| compound | symmetry | functional | interband ε_2 at 5 eV |
|---|---|---|---|
| monoclinic CrAl3 | C2/m, no. 12 | ML-r2SCAN meta-GGA | 11 |